Machine-learning estimates, not calculations

* cubic TiC(100) deposited on tetragonal MoSi2(001): surrogate r2SCAN+rVV10 work of separation W_sep 4.4 J m⁻²
* TaN(10-10) [P-62m] deposited on tetragonal AlInP2(112) [zincblende (110)]: surrogate r2SCAN+rVV10 (remark: this method failed a lab check: work of separation) work of separation W_sep 2.1 J m⁻²
* B-terminated TaB2(0001) covered by Ru(0001): surrogate r2SCAN+rVV10 (remark: this method has passed no lab check, and failed one on pairs that react) work of separation W_sep 4.6 J m⁻²
* TiAl3-type NbGa3(001) deposited on rhombohedral RbLaO2(0001): surrogate r2SCAN+rVV10 (remark: this method failed a lab check: work of separation) work of separation W_sep 0.4 J m⁻²